Learned estimates of DFT results for materials that may not exist (not simulated directly)

According to ML-r2SCAN+rVV10, W(110) in contact with quartz-type GeO2(0001) (remark: this method failed a lab check) has a work of separation W_sep of 1.32 J/m^2. According to ML-DFT (r2SCAN), triclinic Ca3Nb2Ge4Au6 (space group P1, no. 1) has a ΔH_f of -0.52 eV/atom. At the ML-PBEsol+U level, trigonal SrCaIrO6 (space group P-31c, no. 163) shows a high-frequency dielectric constant ε_∞ of 9.3. At the ML-r2SCAN+rVV10 level, monoclinic Ba4Mg2Te3As2N4 (space group P21, no. 4) (remark: without LO-TO splitting) shows a highest Γ-point phonon frequency of 1230 cm^-1. At the ML-r2SCAN+rVV10 level, monoclinic Ba3O2F2 (space group C2/c, no. 15) shows a ΔH_f of -3.35 eV/atom. At the ML-DFT (r2SCAN) level, tetragonal Mn4RhCu3 (space group P4mm, no. 99) shows an elastic shear modulus of 61 GPa. According to ML-r2SCAN+rVV10 with HSE06 band edges, CuZn(110) in contact with SrO(110) has an electron barrier height of 1.69 eV. At the ML-DFT (r2SCAN) level, hexagonal Hf5MnSn3 (space group P63/mcm, no. 193) shows an ω_p of 2.53 eV. At the ML-DFT (r2SCAN) level, the (103) surface of tetragonal ScRu2Ge2 (space group I4/mmm, no. 139) shows a vacuum work function of 4.52 eV. According to ML-DFT (r2SCAN), NdRh2Sn2 (space group P-62m) has an elastic shear modulus of 42.4 GPa. At the ML-DFT (r2SCAN) level, monoclinic YCu2ScS4 (space group P2/m, no. 10) shows an average electron effective mass of 0.83 m_0. According to ML-DFT (r2SCAN), the (112) surface of tetragonal Ta5W2C5 (space group I4/mmm, no. 139) has a vacuum work function of 3.91 eV.